Approximate values: calculated results with some random noise added.

What does approximate DFT-HSE06 give for the binding energy of the complex (neutral defects, positive means attraction) of the O(Se)–O(Se) complex in 2H-WSe2? 0.80 eV.
Based on approximate DFT-r2SCAN, the segregation energy normalized by the number of defects for a Σ9(114) grain boundary in Mo, second form, with its roomy atom taken out and its tight atom taken out is estimated at about -3.10 eV.
For the change in electron Schottky barrier height for S substituting for Ge in plane 2 (site 3, 2 Ge and 2 Si neighbors) at the a-Ti0.50(Si,Ge)0.50/Si0.5Ge0.5 interface, wide sample 1, the approximate HSE06 + spin-orbit coupling value is -0.3 eV.
At the approximate DFT-HSE06 level, the highest solute-jump saddle-point energy E_sp for S migration by the vacancy mechanism in GaAs (F-43m, zinc-blende, on As's site, paired with a vacancy of As, charge +2) (remark: The guest and the vacancy have formal charges of one sign, so they may repel, and be kept together only by the definition) is 2.1 eV.
According to approximate DFT-HSE06, the metastable E_c − ε(2-/3-) for the Vac(Si)–Vac(N) complex in β-Si3N4 equals 3.68 eV.
When a film of strontium sulfide (100) (Fm-3m) on germanium disulfide (001) (P21/c) is treated with approximate r2SCAN+rVV10 with HSE06 band edges, the conduction band offset of SrS with respect to GeS2 is 1.53 eV.
For a system consisting of diffusion of the Ru(W)-Vac(W) complex in W, the approximate DFT-r2SCAN single-vacancy formation energy is about 3.79 eV.
Evaluating the ideal work of separation for the Ni3Sn4 (100) (C2/m)/FeAl6 (001) (Cmcm) interface with approximate r2SCAN+rVV10 gives about 2.93 J/m².
Property: E_c − ε(+/0); system: the Re(W)–N(Se) complex in 2H-WSe2 (P63/mmc) (remark: at or just beyond a band edge in HSE06); approximate DFT-HSE06 value: 1.18 eV.
The short answer is that the approximate DFT-HSE06 E_c − ε(2+/+) for the O(i)–Ti(Zr) complex in monoclinic ZrO2 (P21/c) is about 4.0 eV.
Modelling MoSeS on ZrSe2 with approximate r2SCAN+rVV10 with HSE06 band edges, one finds that the conduction band offset of MoSeS with respect to ZrSe2 is 0.21 eV.
Using approximate DFT-HSE06, we find that the binding energy of the complex (neutral defects, positive means attraction) for the H(i)–Vac(Al) complex in alpha-Al2O3 (remark: v_Al can rearrange into a lower defect) is about 6.79 eV.
We consider the Hf(In)–Hf(In) complex in InGaZnO4 (P2/m, an ordered alloy), for which the approximate PBE0 binding energy of the complex (Hf(In)⁺ + Hf(In)⁺ -> (Hf(In)-Hf(In))²⁺, positive means attraction) is about 0.1 eV.
When the O(Se)–Nb(W) complex in 2H-WSe2 is treated with approximate DFT-HSE06, the binding energy of the complex (neutral defects, positive means attraction) is 0.25 eV.
Entry for Fm-3m RbF(100) on Pmc21 InGaN2(100) [wurtzite (11-20)]: approximate r2SCAN+rVV10 ideal work of separation = about 0.69 J/m².
Property: valence band offset of In2Se3-tet with respect to SnS; system: SnS on In2Se3-tet (remark: this method failed a lab check: barrier for holes); approximate r2SCAN+rVV10 with HSE06 band edges value: -0.1 eV.
